These calculated values have been blurred a little, so none is exact

{"compound": "zinc-blende GaAs", "space_group": "F-43m", "system": "arsenic vacancy beside a sulfur atom occupying an arsenic site", "method": "approximate HSE06", "remark": "S_As–v_As can rearrange into a lower defect; v_As can rearrange into a lower defect", "charge-conserving binding energy for S_As(+1) + v_As(+1) → S_As–v_As(+2) [eV]": -0.03}
{"compound": "germanium", "system": "silicon atom occupying a germanium site beside bismuth in place of one germanium atom", "method": "approximate HSE06", "binding energy with the Fermi level at mid-gap [eV]": 0.17}
{"compound": "silicon", "system": "complex of Bi on the Si site and a F interstitial", "method": "approximate HSE06", "defect-pair binding energy for Bi_Si(+1) + F_i(-1) → Bi_Si–F_i(0) [eV]": 1.1}
{"compound": "α-quartz SiO2", "system": "nearest-neighbour configuration of an extra O atom between lattice sites and Zr on the Si sublattice", "method": "approximate HSE06", "binding energy at E_F = the conduction band's bottom [eV]": 0.86}